ML estimates for materials that may not exist (not first-principles results)

With ML-HSE06 + spin-orbit coupling, we obtain for In0.3125Al0.375Ga0.3125As/GaP on AlAs0.6875Sb0.3125(001) (remark: this method failed a lab check) a hole barrier from the first layer into the second of -0.08 eV.